Crystal	Space group	Method	Remark	Result
orthorhombic Pt₅Pd₆Hf	Immm	ML-r²SCAN	-	estimated band gap 0.0 eV
amorphous Te56Se44	-	ML-r2SCAN+rVV10	a learned potential made the glass	energy of formation 0.1 eV atom⁻¹